1. ordered Zn0.8Hg0.2Se (001) in I-4m2, #119: ML-r2SCAN+rVV10 valence band maximum below the vacuum level 5.68 eV
2. a-GeAsTe (atomic ratio Ge:As:Te = 42:31:27): ML-r2SCAN+rVV10 (remark: a learned potential made the glass) per-atom formation energy 0.10 eV per atom
3. AlGaSb2(001) covered by CoSi2: ML-r2SCAN energy per unit interface area 1.35 J/m²
4. β-Ga2O3(100) covered by W5Si3: ML-r2SCAN energy per unit interface area 1.36 J/m²
5. Sn3CoBr3 in P21/m, #11: ML-r2SCAN+rVV10 ΔE_f -0.45 eV per atom
6. PoSbS in P3m1, #156: ML-HSE06 estimated band gap 0.00 eV
7. Si(111) covered by ZrIr3, with N segregated at the interface: ML-r2SCAN with HSE06 band edges (remark: this method failed a lab check) n-SBH 0.59 eV
8. BaHfxTi1−xO3 (x = 0.75)/Ba0.5Sr0.5Sn0.25Ti0.75O3 heterostructure, (001) orientation, at the in-plane lattice constant of La0.5Y0.5ScO3: an ML model of a dielectric-dependent hybrid+SOC (remark: this method failed a lab check) valence band step from the second layer to the first layer -0.29 eV